These calculated values have been blurred a little, so none is exact.

The valence band offset ΔE_v (positive if lower in KTa0.25Nb0.75O3) for the SrSnO3/KTaxNb1−xO3 (x = 0.25) heterojunction on KTaO3(001), according to approximate dielectric-dependent hybrid+SOC, is -0.4 eV.
If approximate HSE06+SOC is used for the CdS1−xSex (x = 0.0625)/ZnS1−xTex (x = 0.5625) heterojunction on InP(001), the resulting valence band offset ΔE_v (positive if lower in ZnS0.4375Te0.5625) is -1.27 eV.
In this work, the valence band offset ΔE_v (positive if lower in Al0.125Ga0.875As0.9375P0.0625) for the GaAs/Al0.125Ga0.875As0.9375P0.0625 heterojunction on GaAs(001) at the approximate HSE06+SOC level is about 0.07 eV.
The valence band offset ΔE_v (positive if lower in In0.0625Al0.625Ga0.3125Sb) that approximate HSE06+SOC assigns to the AlxGa1−xSb (x = 0.1875)/In0.0625Al0.625Ga0.3125Sb heterojunction on Al0.1875Ga0.8125Sb(001) is 0.17 eV.
With exchange and correlation described by approximate HSE06+SOC, the valence band offset ΔE_v (positive if lower in Si0.46875Ge0.53125) for the Si1−xGex (x = 0.125)/Si1−xGex (x = 0.53125) heterojunction on Si0.84375Ge0.15625(110) is about -0.50 eV.
Note that the approximate dielectric-dependent hybrid+SOC valence band offset ΔE_v (positive if lower in β-Al1.5In0.25Ga0.25O3) for the β-(AlxGa1−x)2O3 (x = 0.375)/β-Al1.5In0.25Ga0.25O3 heterojunction on β-Ga2O3(010) (remark: this method failed a lab check: barrier for holes) is 0.1 eV.
The short answer is that the approximate HSE06+SOC valence band offset ΔE_v (positive if lower in Hg0.4375Zn0.5625S0.3125Se0.625Te0.0625) for the Zn0.5625Cd0.4375S0.375Se0.625/Hg0.4375Zn0.5625S0.3125Se0.625Te0.0625 heterojunction on InP(110) is about -0.4 eV.
For the MgS1−xTex (x = 0.6875)/ZnTe heterojunction on GaSb(001), the approximate HSE06+SOC valence band offset ΔE_v (positive if lower in ZnTe) is about -0.75 eV.
Property: valence band offset ΔE_v (positive if lower in Ge); system: the ZnxMg1−xS (x = 0.1875)/Ge heterojunction on Ge(110); approximate HSE06+SOC value: -2.63 eV.
For the CaHfO3/LaScO3 heterojunction on CaHfO3(001), we find the approximate dielectric-dependent hybrid+SOC valence band offset ΔE_v (positive if lower in LaScO3) to be -0.72 eV.
Approximate HSE06+SOC | the InxAl1−xAs (x = 0.0625)/AlxGa1−xAs (x = 0.875) heterojunction on AlP0.75Sb0.25(110) | valence band offset ΔE_v (positive if lower in Al0.875Ga0.125As) | about 0.0 eV
The approximate dielectric-dependent hybrid+SOC data give the valence band offset ΔE_v (positive if lower in KTaO3) for the SrHfxTi1−xO3 (x = 0.5)/KTaO3 heterojunction on SrHf0.5Ti0.5O3(001) as about -0.1 eV.
The approximate dielectric-dependent hybrid+SOC prediction for the valence band offset ΔE_v (positive if lower in KTa0.25Sb0.75O3) of the BaSnO3/KTaxSb1−xO3 (x = 0.25) heterojunction on SrHf0.5Sn0.5O3(001) is -0.27 eV.
In this work, the valence band offset ΔE_v (positive if lower in In0.5Al0.3125Ga0.1875As) for the GaAs1−xSbx (x = 0.625)/In0.5Al0.3125Ga0.1875As heterojunction on InP(001) at the approximate HSE06+SOC level is about 0.6 eV.
Checked the approximate HSE06+SOC valence band offset ΔE_v (positive if lower in AlP0.375Sb0.625) for InP/AlP0.375Sb0.625 on InP(001) and got -0.66 eV.
We consider GaAs/Hg0.5Zn0.5S on GaAs(110), for which the approximate HSE06+SOC valence band offset ΔE_v (positive if lower in Hg0.5Zn0.5S) is 1.05 eV.
This section concerns the InxGa1−xP (x = 0.6875)/InxGa1−xAs (x = 0.75) heterojunction on InP(001), whose valence band offset ΔE_v (positive if lower in In0.75Ga0.25As) in approximate HSE06+SOC is -0.3 eV.
Modelling Si0.15625Ge0.84375/Si on Si(001) with approximate HSE06+SOC, one finds that the valence band offset ΔE_v (positive if lower in Si) is about 0.94 eV.
